Surrogate-model predictions

Compound; Symmetry; Case; Theory; Remark; (+/2+) defect level below the bottom of the conduction band [eV]
monoclinic HfO2; P21/c; N on O's site next to N on O's site; ML-estimated HSE06 hybrid DFT; shallow levels aren't counted; 3.28